Estimates for ideal, clean interfaces

BiSe2(100) [C2/m] on CsCl(100) [Pm-3m] by estimated r2SCAN+rVV10 → separation work 0.3 J/m^2
TiB2(0001) [P6/mmm] on Hf2Ge(211) [I4/mcm] by estimated r2SCAN+rVV10 → separation work 4.9 J/m^2
I-42m Zr3GeO8(001) on P42/mmc PtS(101) by estimated r2SCAN+rVV10 → separation work 1 J/m^2
ThRh3(100) [Pm-3m] on Pb(110) [Fm-3m] by estimated r2SCAN+rVV10 → separation work 3.2 J/m^2